Learned estimates of DFT results for known or invented materials.

amorphous In79Mo17Sn4 oxide was studied in ML-r²SCAN+rVV10 (remark: a learned potential made the glass), where its energy of formation ΔEf equals -1.9 eV per atom.